Estimated by a model fitted to DFT

ML-predicted r2SCAN+rVV10 run on film of SrHfO3(101) on Cu2ZnSnSe4(001) finished: W_sep = 1.42 J/m^2